A fitted model's guesses

ML-r2SCAN meta-GGA gives the dilute limit of Hf doping in Ag [P6$_{3}$/mmc] a heat of solution from its element of 0.69 eV.
ML-r2SCAN meta-GGA gives the dilute limit of Te doping in Ru [Pm-3n] a heat of solution from its element of 1.49 eV.